# Learned estimates of DFT results for possibly hypothetical materials (not calculations)

Cs2LiTbCl6 (space group Fm-3m) by ML-r2SCAN meta-GGA -> effective mass of electrons 1.95 m_e
SrLa3V4O12 (space group Pm) by ML-r2SCAN meta-GGA -> formation energy from the elements -3.24 eV atom⁻¹
crystalline W3Y gate electrode on a-ZrO2, with 7 O/nm² at the interface by ML-r2SCAN meta-GGA (remark: a learned potential made the glass; this method failed a lab check) -> effective work function of the metal on the dielectric 3.59 eV
Mg6MoGa (space group P-6m2) by ML-r2SCAN meta-GGA -> predicted energy gap 0.00 eV
Li2TcCl6 (space group R-3) by ML-r2SCAN+rVV10 -> valence-band hole effective mass 3.6 m_e
Hf5Si3/InGaP2(110) stack by ML-r2SCAN meta-GGA -> interface energy 0.24 J m-2
In(101) on fluorite-type SrF2(111) by ML-r2SCAN+rVV10 with HSE06 band edges -> electron injection barrier 3.13 eV
Ba3Rh gate electrode on a-ZrO2, with 2 O/nm² at the interface by ML-r2SCAN meta-GGA (remark: a learned potential made the glass; this method failed a lab check) -> effective work function of the metal on the dielectric 3.44 eV
amorphous Ge37As35Se16Te12 by ML-r2SCAN+D3 (remark: a learned potential made the glass) -> energy of formation per atom 0.03 eV atom⁻¹
ZnIn4Sn (space group P-6m2) by ML-r2SCAN meta-GGA -> predicted energy gap 0.00 eV
amorphous Ge69Sc24Nb5B2 oxide by ML-r2SCAN+rVV10 (remark: a learned potential made the glass) -> mass per unit volume 4.04 g/cc
Sr2CuIr7 (space group P-4m2) by ML-r2SCAN meta-GGA -> ħω_p 3.13 eV
ML PdSe2 supported on VSe2 by ML-r2SCAN+rVV10 -> work of separation without relaxation 0.29 J m-2
Ag2GeSe2S (space group Cmc21), H in an interstitial position (H_i) by an ML model of the study of a defect (r2SCAN+rVV10, against HSE06's band edges) (remark: further charges may be stable) -> defect formation energy at mid-gap under the most favorable growth conditions 1.15 eV
Lu2WO6(001) contacted by LaMg3(110) by ML-r2SCAN+rVV10 with HSE06 band edges (remark: this method failed a lab check) -> electron injection barrier 0.50 eV
AlAs0.75P0.25/In0.0625Ga0.9375As0.9375P0.0625 on Si0.25Ge0.75(001) by ML-HSE06 + SOC (remark: this method failed a lab check) -> conduction band lineup (second layer measured from the first layer) 0.03 eV
GaAs/GaAs0.9375Sb0.0625 on GaAs(001) by ML-HSE06 + SOC (remark: this method failed a lab check) -> valence band lineup (first layer measured from the second layer) -0.12 eV
AlB3O6 (space group P63/mmc), Al-site Co (Co_Al) by ML-HSE06 hybrid DFT (remark: further charges may be stable) -> (0/-) defect level above the top of the valence band 2.47 eV
Mg (space group R-3m), dilute-limit Pd incorporation by ML-r2SCAN+rVV10 -> dissolution energy from the elemental solute -1.15 eV
CaHfO3/SrSnO3 on PrScO3(001) by an ML model of a dielectric-dependent hybrid + SOC (remark: this method failed a lab check) -> valence band lineup (first layer measured from the second layer) 0.28 eV
Ca2N/Si(110) stack by ML-r2SCAN meta-GGA -> interface energy 0.10 J m-2
CeHf3Te8 (space group P-1) by ML-r2SCAN meta-GGA -> static k value 26.1
Ge–InSb heterointerface on a (001) Si0.375Ge0.625 substrate by ML-HSE06 + SOC (remark: this method failed a lab check) -> conduction band lineup (second layer measured from the first layer) -0.35 eV
SrY (space group Pm-3m) by ML-r2SCAN meta-GGA -> ħω_p 2.63 eV